To the reader: each result here is what a machine-learned model estimates the named functional would give, not a calculation or measurement. Some random noise has been added.

Checked the surrogate HSE06 neutral-pair binding energy for monolayer MoS2 with the Se_S substitutional defect sitting right next to one Br atom in place of a host S atom and got about 0.7 eV.
For the Ag interstitial as a nearest neighbour of Ge on the B sublattice in BN (F-43m), the surrogate HSE06 pair dissociation energy (energy needed to split the neutral pair into isolated neutral defects) is 0.25 eV.
We report the surrogate HSE06 neutral-pair binding energy (positive when the pair is more stable than its separate neutral parts) for the nearest-neighbour configuration of the S interstitial and the Zr_i defect in polar orthorhombic HfO2 as 5.2 eV.
We consider the first-neighbour pair formed by the vanadium interstitial and substitutional Au on the B site in BN (P63/mmc), for which the surrogate HSE06 complex binding energy (sum of the two neutral formation energies minus that of the neutral pair) is 6.3 eV.
Surrogate HSE06 predicts the defect-pair binding energy for an extra Mn atom between lattice sites in the first coordination shell of a single Cu interstitial in ZnSe (F-43m) (remark: all defects neutral) to be about 0.9 eV.
Surrogate HSE06 binding energy (cost of moving the two defects far apart, all species neutral) for a defect pair in β-Ga2O3 with a single S interstitial next to the Cr-on-Ga substitution: 1.3 eV.
We consider a defect pair in tetragonal SrTiO3 with N occupying one O site next to a single Zr interstitial, for which the surrogate HSE06 neutral-state binding energy is about 3.20 eV.
According to surrogate HSE06, the binding energy (drop in energy from two distant neutral defects to one neutral pair) for Te at a site normally held by O next to Cu substituting for Mg in MgO (Fm-3m) equals 1.6 eV.
Question: For one Cl atom in place of a host O atom paired with P substituting for O at nearest-neighbour distance in BeO (remark: all defects neutral), what is the defect-defect binding energy in surrogate HSE06? Answer: 4.72 eV.
